Estimates, from a fitted model

For each compound: ML-estimated melting temperature [K]; ML-estimated formation enthalpy [eV/atom]; ML-estimated volume per atom V₀ [Å³]
Mg₆GaFeAu₃ | 1000 -0.33 18.01
Pr₂Re₄N₁₉ | 1100 0.07 15.31
CeTl0.7Ge0.3 | 1400 -0.61 28.7
Li3TbH6 | 1000 -0.51 9.18
Cs₈PbO₆ [R3̄, rhombohedral] | 900 -1.4 27.7
SPd₂ | 1200 -0.27 15.41
NiRh8 | 2000 0.01 13.53
Pb₀.₇Bi₀.₃ | 510 -0.05 31.1